Surrogate-model predictions

monoclinic hafnium dioxide, interstitial fluorine complexed with interstitial copper (F_i–Cu_i) by ML-predicted hybrid DFT (HSE06) (remark: shallow levels aren't counted) -> (+1/0) level's depth below the conduction band minimum 3.07 eV
4H-carborundum (P63mc, #186), nitrogen dopant on a silicon site complexed with a beryllium dopant on a carbon site (N_Si–Be_C) by ML-hybrid DFT (HSE06) (remark: shallow levels aren't counted) -> (0/−1) level's depth below the conduction band minimum 2.14 eV